## Ge₇P₁₂Sr [R-3]
ML-r2SCAN results
vibrational free energy (100 K): 41.3 meV/atom

## GeSe₄Tl₂ [Pnna]
ML-r²SCAN+rVV10 results
vibrational free energy (100 K): 8.9 meV/atom

## lutetium yttrium magnesium sulfide (LuYMgS₄) [Imma]
ML-r2SCAN results
vibrational free energy (100 K): 34.6 meV/atom

## Y2ZnSe4 [C2/m]
ML-r²SCAN+rVV10 results
vibrational free energy (100 K): 19.2 meV/atom

## indium aluminum mercury fluoride (InAlHgF₆) [P312]
ML-r²SCAN+U results
vibrational free energy (100 K): 43.1 meV/atom

## zinc nickel indium sulfide (ZnNiInS₄) [Imma]
ML-r2SCAN results
vibrational free energy (100 K): 35.9 meV/atom

## AgNiGaF6 [P-31c]
ML-r2SCAN results
vibrational free energy (100 K): 46.7 meV/atom

## ZnInF5 [P3112]
ML-r2SCAN results
vibrational free energy (100 K): 45.8 meV/atom